Task: estimate the ML-r²SCAN+rVV10 with HSE06 band edges result for P63/mmc SrIn2P2(10-10) on Ia-3 Lu2O3(110).
Answer: valence band offset of SrIn2P2 with respect to Lu2O3 3.84 eV

Task: estimate the ML-r²SCAN+rVV10 with HSE06 band edges result for monoclinic ZnV2O6(201) on rhombohedral RbHoSe2(10-11) (remark: 4f levels left out).
Answer: valence band offset of ZnV2O6 with respect to RbHoSe2 -2.85 eV

Q: What does ML-r²SCAN+rVV10 with HSE06 band edges give for orthorhombic BaCu2S2(100) on cubic In2O3(110)?
A: The valence band offset of BaCu2S2 with respect to In2O3 is 2.41 eV.

Q: What does ML-r²SCAN+rVV10 with HSE06 band edges give for orthorhombic RuGa2(001) on tetragonal AlInP2(100) [zincblende (110)], coincidence cell 3?
A: The valence band offset of RuGa2 with respect to AlInP2 is 1.34 eV.